K7Mn2Cl11 in Cmmm / ML-r2SCAN+U / mean vibrational frequency: 130 cm-1
PbAlIO6 in #149 / ML-DFT (r2SCAN) / mean vibrational frequency: 395 cm-1
MgAlO(BO3) in R-3 / ML-DFT (r2SCAN) / mean vibrational frequency: 545 cm-1
SrNiSeO6 in #149 / ML-r2SCAN+U / mean vibrational frequency: 417 cm-1
Sc2OS2 in #14 / ML-DFT (r2SCAN) / mean vibrational frequency: 274 cm-1
PbAgF4 in P31m / ML-DFT (r2SCAN) / mean vibrational frequency: 189 cm-1
In2Te2S in #12 / ML-r2SCAN+rVV10 / mean vibrational frequency: 128 cm-1
SmY6Co29B6 in P6/mmm / ML-DFT (r2SCAN) / mean vibrational frequency: 226 cm-1
K3LiAl3B2P3H10 in P-1 / ML-DFT (r2SCAN) / mean vibrational frequency: 692 cm-1
Mg5Ni10Si16 in #216 / ML-DFT (r2SCAN) / mean vibrational frequency: 263 cm-1
TlH3 in #58 / ML-DFT (r2SCAN) / mean vibrational frequency: 797 cm-1
MnGeO4 in I-4m2 / ML-r2SCAN+U / mean vibrational frequency: 432 cm-1
AgCuMn2Te4 in I-4 / ML-r2SCAN+rVV10 / mean vibrational frequency: 119 cm-1
CaYO(BO3) in #37 / ML-DFT (r2SCAN) / mean vibrational frequency: 451 cm-1
ZnH2Se2O8 in #14 / ML-DFT (r2SCAN) / mean vibrational frequency: 592 cm-1
ordered SnSe0.5S0.5 in #11 / ML-r2SCAN+rVV10 / mean vibrational frequency: 127 cm-1
Mo2AlC in #160 / ML-DFT (r2SCAN) / mean vibrational frequency: 319 cm-1
AcSeF in #194 / ML-DFT (r2SCAN) / mean vibrational frequency: 157 cm-1
Ca2AlO2(AsO4) in #36 / ML-DFT (r2SCAN) / mean vibrational frequency: 396 cm-1
Ba3YRhO6 in #167 / ML-DFT (r2SCAN) / mean vibrational frequency: 269 cm-1
Cu2HgSiSe4 in Pmn21 / ML-DFT (r2SCAN) / mean vibrational frequency: 159 cm-1
Cs3SiH5 in #225 / ML-r2SCAN+rVV10 / mean vibrational frequency: 524 cm-1
La3LiSnS7 in #173 / ML-DFT (r2SCAN) / mean vibrational frequency: 193 cm-1
Ba2Cr2Ni2O9 in #33 / ML-r2SCAN+U / mean vibrational frequency: 345 cm-1
Cd3Se4 in #148 / ML-DFT (r2SCAN) / mean vibrational frequency: 113 cm-1
MgAs2Te4 in R-3m / ML-r2SCAN+rVV10 / mean vibrational frequency: 112 cm-1
Ba2CrTeO6 in #139 / ML-r2SCAN+U / mean vibrational frequency: 305 cm-1
CaMo2O4 in Pmmn / ML-r2SCAN+U / mean vibrational frequency: 343 cm-1
tungsten tetrafluoride in #1 / ML-r2SCAN+U+rVV10 / mean vibrational frequency: 302 cm-1
Rb3Na2GaMo4O16 in I-42d / ML-DFT (r2SCAN) / mean vibrational frequency: 338 cm-1
Zr4AlC3 in #221 / ML-DFT (r2SCAN) / mean vibrational frequency: 321 cm-1
Ag2AuGeS4 in #47 / ML-DFT (r2SCAN) / mean vibrational frequency: 172 cm-1